crystal; symmetry; system; method; specific surface energy [J m-2]
CaAc2O4 (calcium actinium oxide); #122; (001) facet; ML-r2SCAN meta-GGA; 0.93
TiRhAs (titanium rhodium arsenide); #62; (013) facet; ML-DFT (PBEsol); 1.86
intermetallic YRh5Hg2(101); #139; -; ML-DFT-LDA; 1.73
RaSr2O3 (radium strontium oxide); #71; (010) facet; ML-r2SCAN meta-GGA; 0.50
intermetallic Hf5MnFe4(100); #123; -; ML-r2SCAN meta-GGA; 2.39
Nb5Al; C2/m; (100) surface; ML-r2SCAN meta-GGA; 2.34
FeZrF7 (iron zirconium fluoride); #71; (015) facet; ML-r2SCAN+U; 0.50
intermetallic LiPmSmZn(110); #99; -; ML-r2SCAN meta-GGA; 0.91
CuNb2O6 (copper niobium oxide); #65; (100) facet; ML-r2SCAN+U+rVV10; 0.89
Ba2MnSi2O7(01-1); #2; -; ML-r2SCAN+U; 0.72
B2Si2O7; P-31m; (11-20) surface; ML-r2SCAN meta-GGA; 0.67
Ag3NbSe4 (silver niobium selenide); #62; (011) facet; ML-r2SCAN+rVV10; 0.31
Sr2La2Co5As4Rh5(103); #82; -; ML-r2SCAN+rVV10; 1.43
Sc12Ni6Sn; Im-3; (211) surface; ML-r2SCAN meta-GGA; 1.48
BaMnO4 (barium manganese oxide); #62; (210) facet; ML-r2SCAN meta-GGA; 0.34
Ga4NbO8 (gallium niobium oxide); #12; (010) facet; ML-r2SCAN meta-GGA; 1.15
Mg2CdSe3; Fdd2; (100) surface; ML-r2SCAN+rVV10; 0.56
RhZr4N3 (rhodium zirconium nitride); #194; (20-21) facet; ML-r2SCAN meta-GGA; 1.85
CaGa2S4 (calcium gallium sulfide); #70; (011) facet; ML-r2SCAN meta-GGA; 0.43
Ga3GeC; Pm-3m; (100) surface; ML-r2SCAN meta-GGA; 0.49
In4As3P(211); #215; -; ML-r2SCAN+rVV10; 0.89
Nb2SiS4Br5Cl2(100); #15; -; ML-r2SCAN+rVV10; 0.15
CaBe2N2 (calcium beryllium nitride); #164; (01-11) facet; ML-r2SCAN meta-GGA; 0.83
ZnC2O4; P21/c; (110) surface; ML-r2SCAN meta-GGA; 0.29